# Machine-learning estimates

Calculations on Al3Sc(111) on LaB6(111) (calcium hexaboride structure) with ML-r2SCAN+rVV10 (remark: this method failed a lab check) yield a work of separation W_sep of 1.67 J/m^2.
With ML-r2SCAN+rVV10, we obtain for NiAl(110) on a Ta2C(01−11) substrate (remark: this method failed a lab check) a work of separation W_sep of 3.32 J/m^2.
Calculations on Co(0001) on a Si-terminated Ti3SiC2(0001) substrate with ML-r2SCAN+rVV10 (remark: this method failed a lab check) yield a work of separation W_sep of 4.15 J/m^2.
Calculations on Pd(001) on a HfC(001) substrate with ML-r2SCAN+rVV10 (remark: this method failed a lab check) yield a work of separation W_sep of 3.36 J/m^2.